Estimates for ideal, clean interfaces

[ML-r2SCAN+rVV10] Fm-3m HgPo(110) on Pm-3m Cu3Au(100): work of separation per unit area = 2.13 J/m2
[ML-r2SCAN+rVV10] I-4 Ni3P(110) on P6/mmm LaGa2(0001): work of separation per unit area = 2.7 J/m2
[ML-r2SCAN+rVV10] cubic ScAs(100)/monoclinic Co2Al9(001) stack: work of separation per unit area = 1.85 J/m2
[ML-r2SCAN+rVV10] Mg(0001) coating on corundum-structured Al2O3(11−20) (remark: this method failed a lab check: a work of adhesion's change between two substrates): interface separation energy = 1.12 J/m2
[ML-r2SCAN+rVV10] monoclinic NbTe2(20-1)/monoclinic ZnV2O6(201) stack (remark: this method failed a lab check: work of separation): work of separation per unit area = 0.33 J/m2
[ML-r2SCAN+rVV10] cubic BAs(111)B/cubic BaTe(100) stack: work of separation per unit area = 0.56 J/m2
[ML-r2SCAN+rVV10] P-421c Pd4Se(001) on R-3m Sb(0001): work of separation per unit area = 2.23 J/m2
[ML-r2SCAN+rVV10] Ce(111) coating on ZrSiO4(101) (remark: this method failed a lab check: a work of adhesion's change between two substrates): interface separation energy = 2.06 J/m2
[ML-r2SCAN+rVV10] L10 NbIr(100)/cubic SrTiO3(100) stack (remark: this method failed a lab check: work of separation): work of separation per unit area = 2.7 J/m2
[ML-r2SCAN+rVV10] Im-3m Cr(110) on Pm-3m ScAl3(100): work of separation per unit area = 3.4 J/m2
[ML-r2SCAN+rVV10] rhombohedral BaGeF6(11-20)/hexagonal BeO(11-20) stack: work of separation per unit area = 0.42 J/m2
[ML-r2SCAN+rVV10] AgMg(110) coating on B-terminated VB2(0001) (remark: this method has passed no lab check, and failed one on pairs that react): interface separation energy = 2.74 J/m2
[ML-r2SCAN+rVV10] tetragonal CuMnAs(001)/cubic YN(100) stack (remark: this method failed a lab check: work of separation): work of separation per unit area = 1.78 J/m2
[ML-r2SCAN+rVV10] orthorhombic Zr3AlN(010)/tetragonal FePd(101) stack: work of separation per unit area = 4.11 J/m2
[ML-r2SCAN+rVV10] orthorhombic YSi(111)/hexagonal WS2(0001) stack (remark: this method failed a lab check: work of separation): work of separation per unit area = 0.63 J/m2
[ML-r2SCAN+rVV10] cubic RbCl(110)/rhombohedral NaLuS2(10-14) stack: work of separation per unit area = 0.41 J/m2
[ML-r2SCAN+rVV10] R-3c Al2O3(11-23) on P2/c GdTaO4(010): work of separation per unit area = 1.41 J/m2
[ML-r2SCAN+rVV10] cubic ScPd3(100)/TaN(10-10) [P-62m] stack: work of separation per unit area = 3.7 J/m2
[ML-r2SCAN+rVV10] P-6m2 WC(10-10) on R-3m RbSmSe2(10-14) (remark: this method failed a lab check: work of separation): work of separation per unit area = 0.9 J/m2
[ML-r2SCAN+rVV10] fcc Pt(111)/cubic VH2(110) stack: work of separation per unit area = 3.89 J/m2
[ML-r2SCAN+rVV10] I4/mmm In(001) on Fm-3m Pt(111): work of separation per unit area = 3.16 J/m2
[ML-r2SCAN+rVV10] cubic InAs(110)/hexagonal WS2(0001) stack: work of separation per unit area = 0.24 J/m2
[ML-r2SCAN+rVV10] I41/amd Mo2N(001) on P42/mnm ZnF2(100) (remark: this method failed a lab check: work of separation): work of separation per unit area = 1.55 J/m2
[ML-r2SCAN+rVV10] Pm-3m Ni3Si(111) on Fm-3m Ar(111) (remark: this method failed a lab check: work of separation): work of separation per unit area = 0.23 J/m2
[ML-r2SCAN+rVV10] bcc Cs(110)/orthorhombic Si2N2O(110) stack (remark: this method failed a lab check: work of separation): work of separation per unit area = 1.15 J/m2
[ML-r2SCAN+rVV10] tetragonal Ti2N(111)/bcc Li(110) stack: work of separation per unit area = 1.89 J/m2
[ML-r2SCAN+rVV10] Cccm SrGa2Te4(010) on Fm-3m Rb2PtCl6(111): work of separation per unit area = 0.39 J/m2
[ML-r2SCAN+rVV10] hcp Tl(10-11)/tetragonal SrGa4(112) stack: work of separation per unit area = 0.93 J/m2
[ML-r2SCAN+rVV10] tetragonal Nb4N5(001)/cubic BaSe(100) stack (remark: this method failed a lab check: work of separation): work of separation per unit area = 1.03 J/m2
[ML-r2SCAN+rVV10] L12 NbIr3(100)/rhombohedral LiPb(10-11) stack: work of separation per unit area = 3 J/m2
[ML-r2SCAN+rVV10] tetragonal Pd4Se(001)/CsCl-type TlCl(100) stack (remark: this method failed a lab check: work of separation): work of separation per unit area = 1.24 J/m2
[ML-r2SCAN+rVV10] orthorhombic IrSi(101)/cubic C(111) stack (remark: this method failed a lab check: work of separation): work of separation per unit area = 4.91 J/m2